These calculated values have been blurred a little, so none is exact

Calculations on the 1NN complex of Zr occupying one Hf site with the Mg_Hf substitutional defect in monoclinic HfO2 [P21/c] with approximate HSE06 (remark: the host may rearrange around Mg_Hf–Zr_Hf(+1); a lower state of Mg_Hf–Zr_Hf(+1) may be missing) yield a +1/0 level relative to the VBM of 0.94 eV.